Output of a DFT surrogate for possibly hypothetical materials

NiHf2O5 (space group P-1) / ML-HSE06 hybrid DFT / optical dielectric constant: 4.27
Mg₂Cr₃HfS₈ (space group R3̄m, #166) / ML-HSE06 hybrid DFT / optical dielectric constant: 6.58
Be4Se3S (space group Pmn21) / ML-HSE06 hybrid DFT / optical dielectric constant: 5.37
BeNi₂Cl₆ (space group P4₂/mnm, #136) / ML-r2SCAN+U and HSE06 / optical dielectric constant: 3.37
LaSbS₂XeBr₄ (space group P2₁/c, #14) / ML-HSE06 hybrid DFT / optical dielectric constant: 4.48
BaAg₂SnSe₃S (space group P1, #1) / ML-r2SCAN and r2SCAN+rVV10 / optical dielectric constant: 6.96
C₁₂H₁₂N₂OS (space group P2₁, #4) / ML-r2SCAN+U / optical dielectric constant: 3.04
CaBa(MoO4)2 (space group C2/m) / ML-r2SCAN meta-GGA / optical dielectric constant: 3.12
CsBaSrLaMg₈In₈Sb₁₆ (space group I4̄, #82) / ML-r2SCAN meta-GGA / electronic contribution to the dielectric constant from r2SCAN: 12.0
PbZr₃O₄Cl₆ (space group Fm3̄m, #225) / ML-HSE06 hybrid DFT / optical dielectric constant: 4.30
YSbO4 (space group P21/c) / ML-r2SCAN meta-GGA / optical dielectric constant: 3.95
Sr₇Sb₂F₂₀ (space group C2/m, #12) / ML-r2SCAN meta-GGA / optical dielectric constant: 2.44
Be₂Ga₂F₁₀·H₂O (space group Cmce, #64) / ML-r2SCAN meta-GGA / electronic contribution to the dielectric constant from r2SCAN: 2.06
Mo3SCl7 (space group P3m1) / ML-r2SCAN+U+rVV10 and HSE06 / optical dielectric constant: 4.34
GaSnSiP (space group Pmn21) / ML-r2SCAN meta-GGA / optical dielectric constant: 12.3
Ge₂As₂S₇ (space group Fdd2, #43) / ML-r2SCAN meta-GGA / electronic contribution to the dielectric constant from r2SCAN: 4.58
Na₂Ag₃Bi₅Te₅O₂₅ (space group Cc, #9) / ML-HSE06 hybrid DFT / optical dielectric constant: 4.47
LiZnSb (space group F-43m) / ML-HSE06 hybrid DFT / optical dielectric constant: 11.8
Be₃₂NiTe₃₂ (space group R3m, #160) / ML-HSE06 hybrid DFT / optical dielectric constant: 7.04
La₄Cu₂O₇ (space group C2/m, #12) / ML-HSE06 hybrid DFT / optical dielectric constant: 4.48
In3AsSe6 (space group P-1) / ML-HSE06 hybrid DFT / optical dielectric constant: 8.1
Cs₂NaFeF₆ (space group Fm3̄m, #225) / ML-r2SCAN+U and HSE06 / optical dielectric constant: 2.28
PdInTaO6 (space group P42nm) / ML-r2SCAN meta-GGA / electronic contribution to the dielectric constant from r2SCAN: 6.90
Li₂PbNpO₆ (space group I4₁/a, #88) / ML-HSE06 hybrid DFT / optical dielectric constant: 4.45
Np(CO₃)F (space group P6̄2c, #190) / ML-r2SCAN+U and HSE06 / optical dielectric constant: 3.30
Na₄(SO₄)Te (space group P2₁3, #198) / ML-r2SCAN meta-GGA / electronic contribution to the dielectric constant from r2SCAN: 2.90
MgScGaO₄ (space group Imma, #74) / ML-HSE06, on the structure from r2SCAN / optical dielectric constant: 3.49
Sr₃Ge₂B₆O₁₆ (space group P1̄, #2) / ML-HSE06 hybrid DFT / optical dielectric constant: 2.81
BAlO₃ (space group Pna2₁, #33) / ML-HSE06 hybrid DFT / optical dielectric constant: 2.85
Sr5Ga2GePt2O14 (space group C2/c) / ML-HSE06 hybrid DFT / optical dielectric constant: 4.15
NiScWO₆ (space group P2₁, #4) / ML-HSE06 hybrid DFT / optical dielectric constant: 6.09
Nd3Al5SiO14 (space group P1) / ML-r2SCAN meta-GGA / optical dielectric constant: 3.38